Learned estimates of DFT results for possibly hypothetical materials:

ML-r2SCAN+rVV10 predicts that cubic YB12(100) on a tetragonal ZnGeAs2(110) substrate (remark: this method failed a lab check) has a separation work of 1.68 J/m2.

ML-r²SCAN predicts that Y6UTe12 [R-3] has a static k value of 19.3.

ML-r²SCAN gives CaHg12Cd3Se16(110) [I-43m] a surface energy per unit area of 0.23 J/m2.

ML-r2SCAN+rVV10 predicts that tetragonal Mo2B(101) on a trigonal SrZn2P2(0001) substrate (remark: this method failed a lab check) has a separation work of 2.70 J/m2.

ML-r²SCAN gives Sr2LaN2(0001) [R-3m] a workfunction of 3.44 eV.

ML-r²SCAN predicts that largely disordered Zr3Ti in contact with amorphous HfO2 (remark: a learned potential made the glass; this method failed a lab check) has a metal gate effective work function of 3.57 eV.

ML-r2SCAN+rVV10 predicts that La8InBi5(211) [I-4] has a surface energy per unit area of 0.95 J/m2.

ML-DD-RSH-CAM predicts that the point defect v_Cu in Cu2MnSiS4 [I-42m] (remark: further charges may be stable) has a (0/-) thermodynamic transition level above the valence band edge of 0.31 eV.